| Crystal | Space group | Method | Polaron mass for holes [m_e] |
|---|---|---|---|
| Mn7H6N4Zn | C2/c | ML-r2SCAN+rVV10 and r2SCAN | 2.86 |
| orthorhombic gallium oxyhydroxide | Pnma | ML-r2SCAN meta-GGA | 12.6 |
| tetragonal BiSr2Ba2SbSe | I4mm | ML-r2SCAN+rVV10 and r2SCAN | 0.78 |
| tetragonal GaThSBr8N | P4/nmm | ML-r2SCAN meta-GGA | 6.9 |
| Na2CaSiO4 | I-42m | ML-r2SCAN meta-GGA | 14.0 |
| PbTiO4 | I41md | ML-r2SCAN meta-GGA | 3.26 |
| monoclinic Cu4Mg2Ge2Te7S | P21/c | ML-r2SCAN+rVV10 and r2SCAN | 0.46 |
| Ba3Sr3Bi2N2 | P63/mmc | ML-r2SCAN+rVV10 and r2SCAN | 0.279 |
| monoclinic Ca5BaTe6 | C2/m | ML-r2SCAN+rVV10 and r2SCAN | 0.64 |
| rhombohedral TaAg3Se3S | R3m | ML-r2SCAN+rVV10 and r2SCAN | 0.73 |
| rhombohedral Zr7Ba2O16 | R-3 | ML-r2SCAN meta-GGA | 8.0 |
| Be2Al3Cd7Sb3Te6Se3 | I41md | ML-r2SCAN+rVV10 and r2SCAN | 0.54 |
| cubic GeAs4Se8 | F-43m | ML-r2SCAN+rVV10 and r2SCAN | 0.68 |
| monoclinic Nd3PrS6 | P21/m | ML-r2SCAN meta-GGA | 1.09 |
| C20H15N2OP | P-1 | ML-r2SCAN meta-GGA | 8.9 |
| NaGa3O3F4 | Cc | ML-r2SCAN+rVV10 and r2SCAN | 17.6 |